These calculated values have been blurred a little, so none is exact.

Here the partition energy (inside Ge less inside Si) for F as an interstitial at the interface of Ge on Si(111) (1.95×10¹⁴ per cm²) (remark: another sort of site lies lower) is given by approximate r2SCAN meta-GGA as 0.1 eV.
For In0.25Ga0.75As on GaAs(001) with Cu incorporated interstitially at the interface (at a coverage of 1.56 × 10¹⁴ atoms cm⁻²), the approximate HSE06 hybrid DFT partition energy (inside In0.25Ga0.75As less inside GaAs) is -0.32 eV.
Approximate HSE06 hybrid DFT | the Si0.5Ge0.5/Si(111) interface containing Li interstitials (at a coverage of 1.95 × 10¹⁴ atoms cm⁻²) (remark: the alloy is an ordered stand-in) | partition energy (inside Si0.5Ge0.5 less inside Si) | -0.1 eV
In the case of interfacial N-site S in the AlN/GaN(0001) heterostructure (at a coverage of 2.85 × 10¹⁴ atoms cm⁻²), the partition energy (inside AlN less inside GaN) from approximate r2SCAN meta-GGA is about 0.7 eV.
For a system consisting of the Si0.5Ge0.5/Si(110) interface containing F interstitials (at a coverage of 1.19 × 10¹⁴ atoms cm⁻²) (remark: the alloy is an ordered stand-in), the approximate r2SCAN meta-GGA partition energy (inside Si0.5Ge0.5 less inside Si) is about -0.02 eV.
Method: approximate HSE06 hybrid DFT; property: partition energy (inside Si less inside Si0.75Ge0.25); structure: the Si-on-Si0.75Ge0.25(001) heterojunction with In incorporated on an interfacial Ge or Si lattice site (at a coverage of 1.66 × 10¹⁴ atoms cm⁻²) (remark: the alloy is an ordered stand-in); value: about 0.3 eV.
In the approximate r2SCAN meta-GGA description of substitutional Cd on the Al or Ga site at the AlAs/GaAs(001) heterointerface (at a coverage of 1.56 × 10¹⁴ atoms cm⁻²), the partition energy (inside AlAs less inside GaAs) is about 0.09 eV.
Q: What is the approximate HSE06 hybrid DFT partition energy (inside Si0.5Ge0.5 less inside Si) for the Si0.5Ge0.5/Si(110) interface containing Br interstitials (at a coverage of 1.19 × 10¹⁴ atoms cm⁻²) (remark: another sort of site lies lower; the alloy is an ordered stand-in)? A: about -0.16 eV.
The approximate r2SCAN meta-GGA number for the partition energy (inside Al0.5Ga0.5As less inside GaAs) of interfacial As-site C in the Al0.5Ga0.5As/GaAs(001) heterostructure (at a coverage of 1.56 × 10¹⁴ atoms cm⁻²) is about -0.23 eV.
Next is F as an interstitial at the interface of Si0.5Ge0.5 on Si(111) (1.95×10¹⁴ per cm²) (remark: the alloy is an ordered stand-in), where approximate r2SCAN meta-GGA puts the partition energy (inside Si0.5Ge0.5 less inside Si) at about 0.1 eV.
The approximate r2SCAN meta-GGA functional places the partition energy (inside In0.5Ga0.5P less inside GaAs) for substitutional C on the As or P site at the In0.5Ga0.5P/GaAs(001) heterointerface (at a coverage of 1.56 × 10¹⁴ atoms cm⁻²) at 0.34 eV.
Turning to substitutional Mn on the Al or In site at the In0.5Al0.5As/InP(001) heterointerface (at a coverage of 1.43 × 10¹⁴ atoms cm⁻²), the approximate r2SCAN meta-GGA partition energy (inside In0.5Al0.5As less inside InP) amounts to about 0.0 eV.
Approximate HSE06 hybrid DFT puts the partition energy (inside AlN less inside GaN) for substitutional Sc on the Al or Ga site at the AlN/GaN(0001) heterointerface (at a coverage of 2.85 × 10¹⁴ atoms cm⁻²) at -0.16 eV.
In approximate HSE06 hybrid DFT, the partition energy (inside Si0.5Ge0.5 less inside Si) associated with Pb incorporated on Ge or Si sites at the boundary between the Si0.5Ge0.5 layer and the underlying Si(110) (at a coverage of 1.19 × 10¹⁴ atoms cm⁻²) (remark: the alloy is an ordered stand-in) is -0.03 eV.
[approximate r2SCAN meta-GGA] The partition energy (inside InAs less inside GaSb) for InAs on GaSb(001) with Cu incorporated interstitially at the interface (at a coverage of 1.33 × 10¹⁴ atoms cm⁻²) is -0.06 eV.
Evaluating the partition energy (inside In0.5Al0.5P less inside In0.5Ga0.5P) for interfacial P-site Se in the In0.5Al0.5P/In0.5Ga0.5P(001) heterostructure (at a coverage of 1.55 × 10¹⁴ atoms cm⁻²) with approximate r2SCAN meta-GGA gives 0.0 eV.
